At the ML-r2SCAN with HSE06 band edges level, VNi2Ga on InGaP2(001) (remark: this method failed a lab check) shows an electron barrier height of 0.69 eV. At the ML-r2SCAN with HSE06 band edges level, the FeB4/SiGe(001) contact (remark: this method failed a lab check) shows an electron barrier height of 0.68 eV. At the ML-r2SCAN with HSE06 band edges level, CaAu5 on GaN(0001) (remark: this method failed a lab check) shows an electron barrier height of 1.06 eV. At the ML-r2SCAN with HSE06 band edges level, the Pd3P/SiGe(110) contact (remark: this method failed a lab check) shows an electron barrier height of 0.74 eV. At the ML-r2SCAN with HSE06 band edges level, the ZrIr2/InGaAs2(110) contact (remark: this method failed a lab check) shows an electron barrier height of -0.19 eV. According to ML-r2SCAN with HSE06 band edges, the Nb3Ge/SiGe(001) contact (remark: this method failed a lab check) has an electron barrier height of 0.54 eV. According to ML-r2SCAN with HSE06 band edges, the Ru2Si/InAlAs2(001) contact (remark: this method failed a lab check) has an electron barrier height of 0.57 eV. At the ML-r2SCAN with HSE06 band edges level, the Ti3Rh5/Si(110) contact, with segregated B (remark: this method failed a lab check) shows an electron barrier height of 0.65 eV. According to ML-r2SCAN with HSE06 band edges, TiIr on Ge(111) (remark: this method failed a lab check) has an electron barrier height of 0.47 eV. At the ML-r2SCAN with HSE06 band edges level, the Ta3Sb/InGaAs2(110) contact (remark: this method failed a lab check) shows an electron barrier height of -0.04 eV. According to ML-r2SCAN with HSE06 band edges, LaZn on SiGe(110) (remark: this method failed a lab check) has an electron barrier height of 0.65 eV. According to ML-r2SCAN with HSE06 band edges, the Zr3Au/H-terminated diamond(001) contact (remark: this method failed a lab check) has an electron barrier height of 4.36 eV. At the ML-r2SCAN with HSE06 band edges level, the Ti3Rh5/AlP(001) contact (remark: this method failed a lab check) shows an electron barrier height of 0.72 eV. At the ML-r2SCAN with HSE06 band edges level, the Ti3Ga/α-Ga2O3(11-20) contact (remark: this method failed a lab check) shows an electron barrier height of 0.17 eV. At the ML-r2SCAN with HSE06 band edges level, the Pd2Ge/diamond(110) contact (remark: this method failed a lab check) shows an electron barrier height of 4.09 eV. At the ML-r2SCAN with HSE06 band edges level, the Ti3Au/Si(110) contact (remark: this method failed a lab check) shows an electron barrier height of 0.34 eV.